A fitted model's guesses for possibly hypothetical materials:

Na3Fe(AlO3)(PO4) (P21/m) by ML-r2SCAN+U -> predicted E_gap 2.65 eV
MgAl12 (R-3) by ML-r2SCAN -> predicted E_gap 0.00 eV